# Properties predicted by machine learning for known or invented materials

Compound	Symmetry	Case	Theory	Remark	Result
AsSe2	C2	point defect F(Se)	ML-hybrid DFT (HSE06)	further charges may be stable	charge-state transition level (0/-1) referenced to the VBM 1.20 eV
cubic Fe(100) contact on tetragonal HfO2(001)	-	-	ML-r²SCAN+rVV10 with HSE06 band edges	this method failed a lab check	Schottky barrier height for electrons 1.63 eV